Machine-learning estimates, not calculations

Calculations on tetragonal PbF₄(001) on a δ-UO₃(100) substrate with ML-predicted r2SCAN+rVV10 yield a work of separation of 0.61 J/m².
With ML-predicted r2SCAN+rVV10, we obtain for A15 Cr₃Si(111) on a hexagonal NbSe₂(0001) substrate a work of separation of 2.58 J/m².
With ML-predicted r2SCAN+rVV10, we obtain for cubic CoAl(110) on a fcc Au(100) substrate a work of separation of 3.08 J/m².
With ML-predicted r2SCAN+rVV10, we obtain for Pnnm NiSb2(010) on Pn-3m SiC2N4(110) (remark: this method failed a lab check: work of separation) a work of separation of 0.66 J/m².
Calculations on Fm-3m Al(110) on P4/mmm Ba2Nb5O9(001) with ML-predicted r2SCAN+rVV10 yield a work of separation of 1.12 J/m².
With ML-predicted r2SCAN+rVV10, we obtain for Cd(0001) on Ta2Si(101) (CuAl2 structure) (remark: this method has passed no lab check, and failed one on pairs that react) a work of separation of 2.06 J/m².
Calculations on rock-salt LuN(100) on a tetragonal BaTiO₃(110) substrate with ML-predicted r2SCAN+rVV10 yield a work of separation of 1.22 J/m².
Calculations on I4/mmm ZrH2(112) on Pnna GeAsSe(001) with ML-predicted r2SCAN+rVV10 (remark: this method failed a lab check: work of separation) yield a work of separation of 0.96 J/m².
With ML-predicted r2SCAN+rVV10, we obtain for fcc Rh(111) on an α-Ti₂Se(010) substrate a work of separation of 4.34 J/m².
With ML-predicted r2SCAN+rVV10, we obtain for tetragonal MoO₂(100) on a tetragonal TaO₂(100) substrate a work of separation of 1.48 J/m².
With ML-predicted r2SCAN+rVV10, we obtain for half-Heusler YNiSb(110) on a PbFCl-type BaHBr(001) substrate a work of separation of 0.44 J/m².
With ML-predicted r2SCAN+rVV10, we obtain for orthorhombic AuSn₄(110) on an orthorhombic V₃B₄(110) substrate a work of separation of 2.4 J/m².
Calculations on cubic TaN(100) on a tetragonal Ni₂B(110) substrate with ML-predicted r2SCAN+rVV10 yield a work of separation of 3.1 J/m².
With ML-predicted r2SCAN+rVV10, we obtain for cubic MgPd(100) on a β′-TaRu(111) substrate a work of separation of 3.92 J/m².
Calculations on P63mc Ru7B3(10-10) on R-3m B(01-12) with ML-predicted r2SCAN+rVV10 (remark: this method failed a lab check: work of separation) yield a work of separation of 4.48 J/m².
Calculations on hexagonal Nb₄AlC₃(0001) on a hexagonal GaN(112̄0) substrate with ML-predicted r2SCAN+rVV10 (remark: this method failed a lab check: work of separation) yield a work of separation of 2.98 J/m².
With ML-predicted r2SCAN+rVV10, we obtain for P63/mmc Ti3SiC2(0001) on Fm-3m Li2S(111) (remark: this method failed a lab check: work of separation) a work of separation of 0.97 J/m².
With ML-predicted r2SCAN+rVV10, we obtain for P-3m1 Rb2PtC2(10-10) on Fm-3m AgCl(110) a work of separation of 0.44 J/m².
With ML-predicted r2SCAN+rVV10, we obtain for Fm-3m ScS(100) on Pbcn BiVO4(010) (remark: this method failed a lab check: work of separation) a work of separation of 1.66 J/m².
Calculations on hexagonal MoN(112̄0) on a cubic Yb(111) substrate with ML-predicted r2SCAN+rVV10 yield a work of separation of 2.71 J/m².
Calculations on monoclinic Ni₃Sn₄(001) on a β-Mo₂N(101) substrate with ML-predicted r2SCAN+rVV10 yield a work of separation of 3.54 J/m².
Calculations on bcc Nb(110) on an AlB2-type YSi₂(112̄0) substrate with ML-predicted r2SCAN+rVV10 yield a work of separation of 3.11 J/m².
With ML-predicted r2SCAN+rVV10, we obtain for P42/mnm RuO2(110) on Cc Ga2S3(010) (remark: this method failed a lab check: work of separation) a work of separation of 0.74 J/m².
Calculations on orthorhombic IrGe(011) on an orthorhombic Cs₂P₃(111) substrate with ML-predicted r2SCAN+rVV10 (remark: this method failed a lab check: work of separation) yield a work of separation of 0.73 J/m².
Calculations on B2 PrMg(111) on a trigonal CaMg₂Bi₂(0001) substrate with ML-predicted r2SCAN+rVV10 (remark: this method failed a lab check: work of separation) yield a work of separation of 1.42 J/m².
Calculations on the Nb₂C(0001)–La(111) interface with ML-predicted r2SCAN+rVV10 (remark: this method has passed no lab check, and failed one on pairs that react) yield a work of separation of 3 J/m².
With ML-predicted r2SCAN+rVV10, we obtain for I4/mmm NbPd3(101) on Fm-3m Xe(110) (remark: this method failed a lab check: work of separation) a work of separation of 0.37 J/m².
With ML-predicted r2SCAN+rVV10, we obtain for body-centered tetragonal In(101) on a B2 TbMg(100) substrate a work of separation of 2.27 J/m².
With ML-predicted r2SCAN+rVV10, we obtain for cubic InSb(100) on a L-Mg₂NF(001) substrate a work of separation of 0.65 J/m².
With ML-predicted r2SCAN+rVV10, we obtain for trigonal Ta₂C(011̄1) on a trigonal SrMg₂Sb₂(0001) substrate (remark: this method failed a lab check: work of separation) a work of separation of 1.58 J/m².
With ML-predicted r2SCAN+rVV10, we obtain for hexagonal TaB₂(0001) on a fcc Al(111) substrate a work of separation of 4.2 J/m².
Calculations on tetragonal Ta₃B₂(100) on a hexagonal Ho(101̄0) substrate with ML-predicted r2SCAN+rVV10 yield a work of separation of 3.85 J/m².